Machine-learning estimates for possibly hypothetical materials

tetragonal Ag2HgSnS4 (I-42m) / ML-r2SCAN meta-GGA / highest Γ-point LO phonon wavenumber 350 cm⁻¹
HfGeTe4 (Cmc21) / ML-r2SCAN+rVV10 / highest Γ-point LO phonon wavenumber 227 cm⁻¹
Sr2AuF6 (Cmce) / ML-r2SCAN meta-GGA / highest Γ-point LO phonon wavenumber 481 cm⁻¹
B2In4O9 (P-3c1) / ML-r2SCAN meta-GGA / highest Γ-point LO phonon wavenumber 1206 cm⁻¹
monoclinic Mg3AlHO4 (P21) / ML-r2SCAN meta-GGA / highest Γ-point LO phonon wavenumber 1389 cm⁻¹
triclinic CuWF6 (P-1) / ML-r2SCAN+U / highest Γ-point LO phonon wavenumber 668 cm⁻¹
SrMoTaO6 (P-31c) / ML-r2SCAN+U / highest Γ-point LO phonon wavenumber 762 cm⁻¹
Ca2HfTiN4 (P4mm) / ML-r2SCAN meta-GGA / highest Γ-point LO phonon wavenumber 861 cm⁻¹
monoclinic Ca3Sn2O6 (C2/c) / ML-r2SCAN meta-GGA / highest Γ-point LO phonon wavenumber 654 cm⁻¹
triclinic Na2GaAlSe4 (P1) / ML-r2SCAN meta-GGA / highest Γ-point LO phonon wavenumber 394 cm⁻¹
CaAs2O6 (P-31m) / ML-r2SCAN meta-GGA / highest Γ-point LO phonon wavenumber 780 cm⁻¹
cubic MnSc2O4 (Fd-3m) / ML-r2SCAN+U / highest Γ-point LO phonon wavenumber 649 cm⁻¹
monoclinic Dy3UZn6CrCd3S16 (P21/c) / ML-r2SCAN meta-GGA / highest Γ-point LO phonon wavenumber 373 cm⁻¹
orthorhombic Cd3Si2O7 (Ima2) / ML-r2SCAN meta-GGA / highest Γ-point LO phonon wavenumber 1061 cm⁻¹
triclinic TaVTeSeO11 (P-1) / ML-r2SCAN meta-GGA / highest Γ-point LO phonon wavenumber 991 cm⁻¹
rhombohedral AuScSe2 (R-3m) / ML-r2SCAN meta-GGA / highest Γ-point LO phonon wavenumber 318 cm⁻¹